Estimates, from a fitted model

For each compound: ML-estimated elastic constant C12 [gigapascals]; ML-estimated volume modulus [GPa]
Mn3 P7 is 46, 140
Na0.92Li0.08Cl2 is 10, 14.9
C1 La1 Si2 V2 is 100, 138
Mg1 Rh2 is 130, 158
cubic Mo0.95W0.05N0.86 [#225] is 200, 353
Co5 Ge1 In4 is 100, 142
W0.89Sm0.11 is 160, 248
EuAlS3 is 37, 63
cubic Ba1 Cl3 K1 [#221] is 11, 22.1
cubic Al2 O7 Ti2 [#227] is 150, 225
Hf0.95Er0.05C is 100, 242
Nb3.69Al0.31 is 130, 178
Ti0.2Hf0.8Mn2O4 is 110, 144
B2 C1 Nb1 Ni2 is 190, 246
hexagonal Cs6 Hg1 S4 [#186] is 12, 17.8
Pd0.77In0.23 is 140, 159
SrAs2PdF14 is 14, 18.6
Zn2SiSe4 is 30, 48.6
ZrTa2 is 110, 143
Ti0.78Ni2.22 is 140, 195
Ag2 F4 Ni1 is 62, 73
Eu2 Mg1 O4 is 74, 140
Sm2Ti2S7 is 52, 82
Al1 Cl6 Rb3 is 9, 15.9